Estimated by a model fitted to DFT

ZnSe in F-43m, Sr hopping via vacancies, zinc-blende, on Zn's site, paired with a vacancy of Zn, charge -2 by ML-r2SCAN -> activation energy for migration 1.72 eV
LiTaO3 in R3c, migration of interstitial Ge, rhombohedral, charge 0 by surrogate r2SCAN -> diffusion barrier 0.69 eV
CaF2 in Fm-3m, In migration by the interstitial mechanism, fluorite-type, charge +3 by ML-HSE06 -> migration barrier 2.2 eV
monoclinic HfO2, Cu interstitial carrying total charge 0 by surrogate r2SCAN -> migration energy 1.91 eV
Ga2O3, N(i)^-1, β-phase by estimated r2SCAN -> rate-limiting migration barrier 1.4 eV
Ag, diffusing He interstitials, fcc by ML-estimated r2SCAN -> kinetic barrier to long-range diffusion 0.12 eV
YF3, interstitial B atoms in the +3 charge state, orthorhombic by ML-estimated r2SCAN -> activation energy for migration 1.06 eV
AlAs in F-43m, Sb_int in the +3 charge state, zinc-blende by estimated r2SCAN -> rate-limiting migration barrier 1.73 eV
3C-SiC, F_C–V_C pair in charge state 0 by estimated r2SCAN -> migration energy 3.94 eV
SiGe in F-43m, migration of interstitial I, ordered zinc-blende, charge -1 by ML-predicted HSE06 -> migration barrier 1.47 eV
Cu2O in Pn-3m, interstitially diffusing Br with charge +1, cuprite by ML-r2SCAN -> rate-limiting migration barrier 0.38 eV
fcc Pt, Nb substituting Pt and migrating via a Pt vacancy by ML-r2SCAN -> migration barrier 1.38 eV
SiO2, diffusing Ba interstitials [+2], α-quartz by ML-predicted r2SCAN -> energy barrier for diffusion (excluding formation) 0.4 eV
TaN, vacancy-assisted Pt on N sites (with V_N), WC-type by ML-estimated r2SCAN -> migration barrier 4.82 eV
TiO2 in P42/mnm, migration of interstitial W, rutile, charge +2 by estimated r2SCAN -> hopping barrier for long-range diffusion 1.86 eV
β-Si3N4, Ga_N bound to a nearest-neighbour N vacancy with charge +1 by ML-predicted r2SCAN -> diffusion barrier 4.33 eV
bixbyite scandium sesquioxide, vanadium interstitial migration, q = +3 by surrogate HSE06 -> migration barrier 2.1 eV
wurtzite ZnO, interstitial Ti atom carrying total charge +4 by ML-HSE06 -> migration barrier 1.46 eV
YOF in R-3m, Sn on interstitial sites carrying total charge +4, rhombohedral by estimated r2SCAN -> energy barrier for diffusion (excluding formation) 2.63 eV
Y3Al5O12 in Ia-3d, interstitial Br diffusion, garnet, charge +1 by surrogate r2SCAN -> kinetic barrier to long-range diffusion 0.72 eV
zircon, ZrSiO4, Pt on interstitial sites with charge +2 by ML-HSE06 -> migration enthalpy 1.11 eV
germanium, substitutional Ru on the Ge sublattice diffusing with a Ge vacancy in charge state +2 by ML-predicted r2SCAN -> rate-limiting migration barrier 1.67 eV
rock-salt MgO, Sb interstitial with charge +3 by estimated HSE06 -> energy barrier for diffusion (excluding formation) 2.15 eV
AlN in P63mc, Ar migration by the interstitial mechanism, wurtzite, charge 0 by estimated r2SCAN -> energy barrier for diffusion (excluding formation) 1.02 eV